Surrogate-model predictions for known or invented materials (not first-principles results).

Crystal & Space group & Functional & Result \\
\hline
CrMoSi₄(3 1 2̄) slab & C2/m & ML-r²SCAN & WF 4.5 eV \\
Ag₃As₃B₄Li₆S₁₈ & P1̄ & ML-r²SCAN & B_0 30 GPa \\